# Properties predicted by machine learning for known or invented materials (not first-principles results)

crystal  symmetry  case  method  remark  result
B4COCl6  No. 62  -  ML-r2SCAN meta-GGA  -  optical permittivity ε_opt 2.64
TmTl(110)/Ca3SnO(110) interface  -  -  ML-r²SCAN+rVV10  this method failed a lab check  work of separation 1.00 J m-2
Ti3VBiPd5  No. 51  -  ML-r2SCAN meta-GGA  without LO-TO splitting  ω_max(Γ) 245 1/cm
84.6Nb2O5·7.7Ta2O5·7.7SiO2 glass  -  -  ML-r²SCAN+rVV10  a learned potential made the glass  formation energy per atom -2.86 eV/atom
Pd5CdP  No. 123  -  ML-r2SCAN meta-GGA  -  B_0 164 GPa
Yb3Si5 on 3C-SiC(001)  -  -  ML-r2SCAN meta-GGA  -  specific interfacial energy 2.03 J m-2
BaNb on amorphous SiO2  -  -  ML-r2SCAN meta-GGA  a learned potential made the glass  ideal work of separation with unrelaxed surfaces 2.49 J m-2
amorphous ZrO2/LaSi interface, with 7 interfacial O atoms per nm²  -  -  ML-r2SCAN meta-GGA  a learned potential made the glass  ideal work of separation with unrelaxed surfaces 3.37 J m-2
I4/mmm In(110) on Fm-3m RbF(100)  -  -  ML-r²SCAN+rVV10 with HSE06 band edges  this method failed a lab check  Schottky barrier to the conduction band 2.58 eV
crystalline HfW on amorphous Al2O3 with 4.5 O/nm² between them  -  -  ML-r2SCAN meta-GGA  a learned potential made the glass  ideal work of separation with unrelaxed surfaces 2.90 J m-2
ScNi/AlSb(001)  -  -  ML-r²SCAN with HSE06 band edges  this method failed a lab check  Schottky barrier to the conduction band 0.71 eV
MnCuW2O8  No. 2  C atom occupying an O lattice site  ML-HSE06 hybrid DFT  further charges may be stable  acceptor ionization energy (0/1-) 1.13 eV
ordered Mg0.75Hg0.25Te  No. 115  (113) face  ML-r2SCAN meta-GGA  -  surface formation energy 0.35 J m-2
BaSiF6  No. 166  O atom occupying a F lattice site  ML-HSE06 hybrid DFT  further charges may be stable  acceptor ionization energy (0/1-) 4.38 eV
Ba2MnCrGa2CoPt  P4mm  -  ML-r2SCAN meta-GGA  -  bulk resistivity at room temperature 65 μΩ cm
LiZr3Ni2N  No. 227  (411) face  ML-r2SCAN meta-GGA  -  work function Φ 3.26 eV
AgAlS2  No. 166  Be atom occupying an Al lattice site  ML-HSE06 hybrid DFT  further charges may be stable  E(1+/0) - E_VBM 0.17 eV
K0.5Ag0.5Nb0.75Sb0.25O3/KTaO3 heterojunction on Ba0.5Sr0.5Zr0.25Ti0.75O3(001)  -  -  an ML model of a dielectric-dependent hybrid + spin-orbit coupling  this method failed a lab check  valence band offset (K0.5Ag0.5Nb0.75Sb0.25O3 relative to KTaO3) 0.22 eV
InPd2B4  No. 71  -  ML-r2SCAN meta-GGA  -  bulk resistivity at room temperature 16.8 μΩ cm
AlCu3Se2  No. 2  -  ML-r2SCAN meta-GGA  -  B_0 44.3 GPa
tetragonal MoO2(100)/NaBr(100) interface  -  -  ML-r²SCAN+rVV10  this method failed a lab check  work of separation 0.22 J m-2
a-SiO2/a-HfO2 heterostructure with a ternary oxide interlayer of 75 cation% Li and 25 cation% Mg  -  -  ML-r2SCAN meta-GGA  a learned potential made the glass; this method failed a lab check; the HfO2 is largely crystalline  change in threshold voltage -0.750 V
Hf3P2S3  P2/m  -  ML-r2SCAN meta-GGA  -  G-modulus 39.1 GPa
Br2VF6  No. 136  (101) face, from the bulk band edges  ML-HSE06 hybrid DFT  -  IP 8.36 eV
InAs  F-43m  interstitial As  ML-r²SCAN+rVV10 with HSE06 band edges  further charges may be stable  acceptor ionization energy (0/1-) 0.67 eV
ZnWO4  No. 13  Br atom occupying an O lattice site, in the growth that favours it most  ML-r²SCAN with HSE06 band edges  further charges may be stable  formation energy with the Fermi level at midgap 1.36 eV
Hf(0001) coating on zircon-structured HfSiO4(100)  -  -  ML-r²SCAN+rVV10  this method failed a lab check  work of separation 1.71 J m-2
Pm-3m MgAu(111) on I-42m Cu2ZnGeSe4(101)  -  -  ML-r²SCAN+rVV10 with HSE06 band edges  this method failed a lab check  Schottky barrier to the conduction band 0.16 eV
PdSn3/ZnO(000-1)  -  -  ML-r2SCAN meta-GGA  -  specific interfacial energy 0.88 J m-2
amorphous ZrO2/crystalline W3HfN4 interface, with 2 interfacial O atoms per nm²  -  -  ML-r2SCAN meta-GGA  a learned potential made the glass; this method failed a lab check  effective work function 4.01 eV
Ga8PtAu2  No. 12  pair of Au_Pt and Pt_Au antisite defects, charge: 0  ML-r2SCAN meta-GGA  -  defect formation energy E_form of a closely spaced antisite pair 0.02 eV
Mg5Zr2Mn5N8  Pc  (230) surface  ML-r2SCAN meta-GGA  -  work function Φ 3.18 eV